ML estimates for real and hypothetical materials (not calculations).

ML-r2SCAN+rVV10 run on a-In0.58Si0.25Ti0.17O0.751N0.64 (remark: a learned potential made the glass) finished: avg. CN of cations = 4.99
ML-r2SCAN+rVV10 run on a-(GeO2)0.86(WO3)0.14 (remark: a learned potential made the glass) finished: avg. CN of cations = 4.23